Machine-learning estimates, not calculations

Calculations on a W₂C(010)/ZrW₂(111) junction with estimated r2SCAN+rVV10 yield a work of separation W_sep of 5.69 J/m².
Calculations on the W(110)/V₂C(110) (ζ-Fe2N structure) interface with estimated r2SCAN+rVV10 (remark: this method has passed no lab check, and failed one on pairs that react) yield a work of separation W_sep of 4.79 J/m².
With estimated r2SCAN+rVV10, we obtain for Im-3m Na(100) on P4/mmm FePt(001) a work of separation W_sep of 1.82 J/m².
Calculations on a Mn₃Ga(001)/Al(110) junction with estimated r2SCAN+rVV10 yield a work of separation W_sep of 3.27 J/m².
Calculations on a monoclinic HfZrO₄(001) [ferroelectric hafnia (100)]/OsP₂(010) junction with estimated r2SCAN+rVV10 yield a work of separation W_sep of 1.29 J/m².
With estimated r2SCAN+rVV10, we obtain for C2/m TiO(20-1) on Fm-3m ScSe(100) a work of separation W_sep of 0.91 J/m².
With estimated r2SCAN+rVV10, we obtain for the Li(110)/LaOCl(001) (matlockite structure) interface (remark: this method failed a lab check: a work of adhesion's change between two substrates) a work of separation W_sep of 0.46 J/m².
Calculations on a K(111)/Au(111) junction with estimated r2SCAN+rVV10 yield a work of separation W_sep of 1.35 J/m².
With estimated r2SCAN+rVV10, we obtain for a SrO(100)/TaRuSb(110) junction a work of separation W_sep of 1.25 J/m².
With estimated r2SCAN+rVV10, we obtain for Immm V3B4(110) on R3m KBrO3(11-20) (remark: this method failed a lab check: work of separation) a work of separation W_sep of 3.52 J/m².
Calculations on a CoSb₃(110)/ZnSnSb₂(110) junction with estimated r2SCAN+rVV10 yield a work of separation W_sep of 1.42 J/m².
Calculations on a CaAg(010)/LaH₂(111) junction with estimated r2SCAN+rVV10 yield a work of separation W_sep of 0.79 J/m².
With estimated r2SCAN+rVV10, we obtain for the Ir(111)/Sr-terminated SrSnO₃(010) (orthorhombic perovskite structure) interface (remark: this method failed a lab check: a work of adhesion's change between two substrates) a work of separation W_sep of 0.98 J/m².
With estimated r2SCAN+rVV10, we obtain for a BaPdS₂(110)/ZnSiAs₂(101) junction a work of separation W_sep of 0.51 J/m².
Calculations on a Mo₃Ge(100)/Cu₂ZnSnSe₄(100) junction with estimated r2SCAN+rVV10 (remark: this method failed a lab check: work of separation) yield a work of separation W_sep of 2.6 J/m².
Calculations on P42/mnm RuO2(110) on Fm-3m DyH2(110) with estimated r2SCAN+rVV10 yield a work of separation W_sep of 3.4 J/m².
Calculations on a Sc₃InN(110)/TiGa₃(101) junction with estimated r2SCAN+rVV10 yield a work of separation W_sep of 2.44 J/m².
Calculations on a CuAl₂(211)/ErSb(100) junction with estimated r2SCAN+rVV10 yield a work of separation W_sep of 1.42 J/m².
With estimated r2SCAN+rVV10, we obtain for a FeSe₂(001)/KPrS₂(10-14) junction a work of separation W_sep of 0.6 J/m².
Calculations on a CuAu(110)/Bi(01-12) junction with estimated r2SCAN+rVV10 yield a work of separation W_sep of 1.57 J/m².
Calculations on Fd-3m MgAl2O4(100) on Pa-3 RuS2(100) with estimated r2SCAN+rVV10 yield a work of separation W_sep of 1.57 J/m².
Calculations on Pm-3n V3Ge(100) on Fm-3m K2PtCl6(100) with estimated r2SCAN+rVV10 (remark: this method failed a lab check: work of separation) yield a work of separation W_sep of 1.64 J/m².
Calculations on a BaZrO₃(110)/MgRh₂O₄(100) junction with estimated r2SCAN+rVV10 yield a work of separation W_sep of 2.67 J/m².
With estimated r2SCAN+rVV10, we obtain for a CuSbS₂(001)/Sr₃Sn₂O₇(100) junction a work of separation W_sep of 0.6 J/m².